ML-r²SCAN predicts that FeGeF7 in #4 has a polaronic electron mass of 14.0 m0.
ML-r²SCAN+rVV10 and r²SCAN predicts that SbSeS2 in P1 has a polaronic electron mass of 0.63 m0.
ML-r²SCAN predicts that Te2SO3 in #31 has a polaronic electron mass of 1.59 m0.
ML-r²SCAN+rVV10 and r²SCAN gives SbTeS2 in #1 a polaronic electron mass of 0.49 m0.
ML-r²SCAN predicts that SrSn3O4 in #190 has a polaronic electron mass of 0.73 m0.
ML-r²SCAN+rVV10 and r²SCAN predicts that Tl2GeS3 in #2 has a polaronic electron mass of 0.81 m0.
ML-r²SCAN+rVV10 and r²SCAN predicts that Sr4Bi3F17 in R-3 has a polaronic electron mass of 14.0 m0.
ML-r²SCAN gives Au2ScSe2S in #36 a polaronic electron mass of 1.00 m0.